Neural-network predictions (not first-principles results):

At the ML-r²SCAN+rVV10 level, Cs2Hf4AuCl21 (space group Pc, monoclinic) (remark: without LO-TO splitting) shows a highest phonon wavenumber at q = 0 (without LO–TO splitting) of 380 cm⁻¹.
According to ML-r²SCAN, AgZn6Al17O32 (space group P-4m2) (remark: without LO-TO splitting) has a highest phonon wavenumber at q = 0 (without LO–TO splitting) of 823 cm⁻¹.
According to ML-PBEsol+U, SrYCuInO5 (space group P4mm) (remark: without LO-TO splitting) has a highest phonon wavenumber at q = 0 (without LO–TO splitting) of 632 cm⁻¹.
According to ML-r²SCAN, Ti8Tl3AsPC3 (space group P4mm, tetragonal) (remark: without LO-TO splitting) has a highest phonon wavenumber at q = 0 (without LO–TO splitting) of 638 cm⁻¹.